Machine-learning estimates, not calculations

formula, symmetry, system, theory, remark, result
cubic Y2O3, Ia-3, defect pair of a N interstitial and a Ge dopant on an Y site, ML-predicted HSE06, shallow levels aren't counted, transition level below conduction band (-2/-3) 1.14 eV
diamond cubic Si, -, defect pair of a vanadium interstitial and Pd at a substitutional site, estimated HSE06, -, binding energy (positive if they attract) (Pd_Si(-1) + vanadium_i(0) → Pd_Si–vanadium_i(-1)) 1.51 eV
rocksalt MgO, -, defect pair of a Be dopant on a Mg site and a B dopant on a Mg site, estimated HSE06, -, binding energy (positive if they attract) (B_Mg(-1) + Be_Mg(0) → B_Mg–Be_Mg(-1)) 1.8 eV
corundum (Al2O3), -, defect pair of a Fe interstitial and a Be interstitial, estimated HSE06, -, binding energy (positive if they attract) (Be_i(+2) + Fe_i(+3) → Be_i–Fe_i(+5)) -1.72 eV
beta-Ga2O3, C2/m, defect pair of a Mo dopant on a Ga site and a C dopant on an O site, surrogate HSE06, shallow levels aren't counted, transition level above valence band (0/-1) 3.49 eV
zincblende InP, -, defect pair of a P antisite on the In site and a Li dopant on an In site, estimated HSE06, -, binding energy (positive if they attract) (Li_In(-2) + P_In(+2) → Li_In–P_In(0)) 1.25 eV
β-Si3N4, P63/m, Ga on Si's site next to Ge on Si's site, ML-estimated HSE06, -, binding energy (positive if they attract) (Fermi level at mid-gap) -0.06 eV
La2O3, P-3m1, "Co migration by the interstitial mechanism, hexagonal, charge +3", ML-predicted r2SCAN, -, migration barrier 1.44 eV
monoclinic ZrO2, -, defect pair of a Ta dopant on a Zr site and a C dopant on a Zr site, surrogate HSE06, shallow levels aren't counted, transition level above valence band (-1/-3) 4.6 eV
h-BN, -, defect pair of a Si dopant on a B site and a Ca dopant on a B site, ML-estimated HSE06, shallow levels aren't counted, transition level above valence band (0/-1) 4.17 eV
cubic In2O3, -, defect pair of a Na interstitial and a B dopant on an In site, ML-predicted HSE06, -, binding energy (positive if they attract) (between neutral defects) 0.55 eV
wurtzite AlN, -, defect pair of a La dopant on an Al site and a Ca dopant on an Al site, ML-HSE06, -, binding energy (positive if they attract) (Ca_Al(0) + La_Al(0) → Ca_Al–La_Al(0)) 0.2 eV